Surrogate-model predictions

| compound | functional | remark | work of separation [J/m²] |
|---|---|---|---|
| trigonal Ti₆O(10-10) on top of cubic PdCu₃(111) | ML-estimated r2SCAN+rVV10 | - | 3.6 |
| P21/c NdPO4(001) on P21/c HfO2(11-1) | ML-estimated r2SCAN+rVV10 | - | 1.5 |
| Ir(111) on an orthorhombic perovskite-type YAlO₃(010) substrate | ML-estimated r2SCAN+rVV10 | this method failed a lab check: a work of adhesion's change between two substrates | 2.2 |
| rhombohedral RbLaO₂(0001) on top of cubic Cs₂TeBr₆(111) | ML-estimated r2SCAN+rVV10 | - | 0.3 |
| rhombohedral Ni₃S₂(10-11) on top of hexagonal YCu₅(10-10) | ML-estimated r2SCAN+rVV10 | - | 2.6 |
| P4/mbm RbAlF4(100) on Pnma Sr2Si(010) | ML-estimated r2SCAN+rVV10 | - | 0.6 |
| P63/mmc InSe(0001) on I4/mmm Th2N2Te(101) | ML-estimated r2SCAN+rVV10 | - | 0.5 |
| Fm-3m SrO(100) on Fm-3m MgSe(100) | ML-estimated r2SCAN+rVV10 | - | 0.5 |
| Al₃Sc(111) on a rutile-type SnO₂(101) substrate | ML-estimated r2SCAN+rVV10 | this method failed a lab check: a work of adhesion's change between two substrates | 3.7 |
| cubic V₃Ge(110) on top of SiO₂(110) (I-42d) | ML-estimated r2SCAN+rVV10 | this method failed a lab check: work of separation | 2.7 |
| tetragonal BaWO₄(001) on top of tetragonal Zn₃P₂(001) | ML-estimated r2SCAN+rVV10 | - | 0.6 |
| hexagonal Sc₅Si₃(10-10) on top of hexagonal MoP(0001) | ML-estimated r2SCAN+rVV10 | - | 4.4 |